Surrogate-model predictions

{"formula": "Cmcm ZrSi(001) on Im-3m W(110)", "xc": "ML-predicted r²SCAN+rVV10", "ideal work of separation [J/m^2]": 4.22}
{"formula": "Rh(001)/W2C(111)", "xc": "ML-predicted r²SCAN+rVV10", "remark": "this method has passed no lab check, and failed one on pairs that react", "ideal work of separation [J/m^2]": 4.93}
{"formula": "P4/nmm ZrS(001) on Im-3m Na(110)", "xc": "ML-predicted r²SCAN+rVV10", "ideal work of separation [J/m^2]": 0.54}
{"formula": "orthorhombic Bi2TeO5(100) grown on cubic CsCl(100)", "xc": "ML-predicted r²SCAN+rVV10", "ideal work of separation [J/m^2]": 0.19}
{"formula": "hexagonal TiSe(10-10) grown on hexagonal Cr2AlC(0001)", "xc": "ML-predicted r²SCAN+rVV10", "ideal work of separation [J/m^2]": 3.1}
{"formula": "monoclinic BaBiO3(111) grown on orthorhombic NaAlF4(010)", "xc": "ML-predicted r²SCAN+rVV10", "ideal work of separation [J/m^2]": 0.57}
{"formula": "fcc Au(110) grown on orthorhombic PtGe2(010)", "xc": "ML-predicted r²SCAN+rVV10", "ideal work of separation [J/m^2]": 2.08}
{"formula": "Sb(0001)/rock salt-structured TaN(110)", "xc": "ML-predicted r²SCAN+rVV10", "remark": "this method has passed no lab check, and failed one on pairs that react", "ideal work of separation [J/m^2]": 1.54}
{"formula": "cubic TbHg(111) grown on pyrite-type PdSb2(111)", "xc": "ML-predicted r²SCAN+rVV10", "ideal work of separation [J/m^2]": 2.85}
{"formula": "Na(110) on Sn-ended SrSnO3(010) (orthorhombic perovskite structure)", "xc": "ML-predicted r²SCAN+rVV10", "remark": "this method failed a lab check: a work of adhesion's change between two substrates", "ideal work of separation [J/m^2]": 1.83}
{"formula": "bcc W(111) grown on cubic ZnS(100)", "xc": "ML-predicted r²SCAN+rVV10", "remark": "this method failed a lab check: work of separation", "ideal work of separation [J/m^2]": 2.25}
{"formula": "cubic SrS(100) grown on tetragonal AgIn5Se8(001)", "xc": "ML-predicted r²SCAN+rVV10", "ideal work of separation [J/m^2]": 0.54}
{"formula": "cubic HoTl(100) grown on cubic ScSe(100)", "xc": "ML-predicted r²SCAN+rVV10", "ideal work of separation [J/m^2]": 1.74}
{"formula": "tetragonal VNi3(001) grown on fcc Ag(100)", "xc": "ML-predicted r²SCAN+rVV10", "ideal work of separation [J/m^2]": 2.98}
{"formula": "orthorhombic LaYO3(001) grown on rock-salt MgO(100)", "xc": "ML-predicted r²SCAN+rVV10", "ideal work of separation [J/m^2]": 0.88}
{"formula": "hexagonal LaZn5(0001) grown on β-Ta2N(11-2-1)", "xc": "ML-predicted r²SCAN+rVV10", "ideal work of separation [J/m^2]": 2.95}